A fitted model's guesses

Calculations on Cd interstitial migration in ZrCdSi in Pnma (path: the easiest) with ML-r²SCAN on a learned potential's paths yield a migration barrier of 0.22 eV.
With ML-HSE06 on a learned potential's paths, we obtain for O vacancy hopping in Ta2Sn2TeO9 in P31 (ion charge: -2, path: the easiest) a migration barrier of 0.91 eV.
Calculations on Ni vacancy hopping in CoNi4 in Pnnm (path: the easiest) with ML-r²SCAN on a learned potential's paths yield a migration barrier of 1.13 eV.
Calculations on Ba vacancy hopping in Ba2Al2Se5 in I-42m (ion charge: 1, path: the easiest) with ML-r²SCAN on a learned potential's paths yield a migration barrier of 0.91 eV.
Calculations on Ba interstitial migration in Ba4Hf3TiO12 in I4mm (ion charge: 2, path: the easiest) with ML-r²SCAN on a learned potential's paths yield a migration barrier of 0.12 eV.
Calculations on O vacancy hopping in nickel(II) oxide in P63mc (ion charge: -2, path: the easiest) with ML-r²SCAN on a learned potential's paths yield a migration barrier of 1.83 eV.
With ML-HSE06 on a learned potential's paths, we obtain for Al interstitial migration in neodymium aluminate in Imma (ion charge: 4, path: the easiest) a migration barrier of 0.71 eV.
With ML-HSE06 on a learned potential's paths, we obtain for S vacancy hopping in tin monosulfide in Pnma (ion charge: -2, path: the easiest) a migration barrier of 0.63 eV.
Calculations on O interstitial migration in LaMgO3 in P21/c (ion charge: -2, path: the easiest) with ML-r²SCAN+U on a learned potential's paths yield a migration barrier of 0.77 eV.
Calculations on O migration by the vacancy mechanism in BaCdTi2O6 in I4mm (charge: -2, path: the easiest) with ML-HSE06 on a learned potential's paths yield a migration barrier of 0.42 eV.
Calculations on Mg interstitial migration in magnesium sulfide in P63mc (ion charge: 2, path: the easiest) with ML-r²SCAN on a learned potential's paths yield a migration barrier of 0.85 eV.
Calculations on Co vacancy hopping in CaMnCoPb5 in Amm2 (path: the easiest) with ML-r²SCAN on a learned potential's paths yield a migration barrier of 1.09 eV.
With ML-r²SCAN+rVV10 on a learned potential's paths, we obtain for Bi interstitial migration in Bi4Te3 in R-3m (path: the easiest) a migration barrier of 0.57 eV.
With ML-r²SCAN+rVV10 on a learned potential's paths, we obtain for O vacancy hopping in bismuth(III) oxide in C2/m (ion charge: -2, path: the easiest) a migration barrier of 0.58 eV.
Calculations on Ag vacancy hopping in KAg2Rh3O6 in I222 (ion charge: 2, path: the easiest) with ML-HSE06 on a learned potential's paths yield a migration barrier of 0.51 eV.
With ML-HSE06 on a learned potential's paths, we obtain for Y vacancy hopping in YAG in Pm (ion charge: 2, path: the easiest) a migration barrier of 3.18 eV.
With ML-r²SCAN+rVV10 on a learned potential's paths, we obtain for P vacancy hopping in phosphorus trioxide in R-3m (ion charge: 3, path: the easiest) a migration barrier of 0.94 eV.
With ML-r²SCAN on a learned potential's paths, we obtain for O vacancy hopping in Ga2Al3B3O12 in P21/c (ion charge: -2, path: the easiest) a migration barrier of 1.54 eV.
Calculations on O vacancy hopping in CH3O3PPb in R-3 (ion charge: -2, path: the easiest) with ML-HSE06 on a learned potential's paths yield a migration barrier of 0.66 eV.
Calculations on Ir vacancy hopping in iridium in Fm-3m (path: the easiest) with ML-r²SCAN on a learned potential's paths yield a migration barrier of 2.64 eV.
With ML-HSE06 on a learned potential's paths, we obtain for O migration by the vacancy mechanism in Ba4PdO in Cmcm (charge: -2, path: the easiest) a migration barrier of 1.57 eV.
With ML-r²SCAN+U on a learned potential's paths, we obtain for Na migration by the interstitial mechanism in Na14Fe2O9 in P-3 (charge: 1, path: the easiest) a migration barrier of 0.58 eV.
With ML-r²SCAN on a learned potential's paths, we obtain for Sn interstitial migration in CoPt3Sn8 in Pm-3m (path: the easiest) a migration barrier of 0.55 eV.